About these data: all values are estimated by a machine-learned model of the named method and are neither calculated nor measured. Some random noise has been added.

The predicted impurity-modified work of separation for bixbyite-type In2O3(110) coated with CuPd(110), with C at an areal density of 2.8 nm^-2 at the boundary (remark: this method failed a lab check: a work of adhesion's change between two substrates), using ML-estimated r2SCAN+rVV10, is about 2.0 J/m².
If ML-estimated r2SCAN is used for Ni(111) bonded to Y2O3(110) (bixbyite structure) with an amount of Cl equivalent to 1/2 ML in between (remark: not checked against measurements), the resulting impurity-modified work of separation is 0.53 J/m2.
This section concerns the Ru(0001)/rock salt-type MgO(110) interface after the addition of N impurities at 1.0e15 cm⁻² (remark: this method failed a lab check: a work of adhesion's change between two substrates), whose relaxed separation work (lower of the values for leaving the impurity on the film or on the substrate) in ML-estimated r2SCAN+rVV10 is 1.2 J/m2.
We report the ML-estimated r2SCAN separation energy per unit area (after relaxation, impurity kept on the side that minimizes the energy) for an interface holding 4.5e14 B atoms per square centimetre between In(101) and Ta-ended tungsten carbide-type TaN(0001) (remark: not checked against measurements) as about 3.08 J/m2.
This section concerns Ru-ended RuSi(111) (caesium chloride structure) coated with Ir(111), with Cl at 9.1 atoms per nm² at the boundary (remark: not checked against measurements), whose relaxed work of separation (cost per unit area of detaching the film, with the impurity on the more favourable face) in ML-estimated r2SCAN is 0.7 J/m2.
Going by ML-estimated r2SCAN+rVV10, the relaxed adhesion energy (work per area to split the interface, minimized over which surface keeps the impurity) for the Al(111)/MoSi2(001) (molybdenum disilicide structure) interface with B at an areal density of 9.8 nm^-2 (remark: this method has passed no lab check, and failed one on pairs that react) should be 2.71 J/m².
